C$_{18}$H$_{32}$MnN$_2$S$_8$As$_2$ (P$\bar{1}$), (010)-oriented surface, from the bulk band edges by ML-HSE06 hybrid DFT => ionization potential (IP) 5.04 eV
amorphous Hf77Mg16Zn7 oxide by ML-r2SCAN+rVV10 (remark: a learned potential made the glass) => volumetric mass density 8.65 g/cm3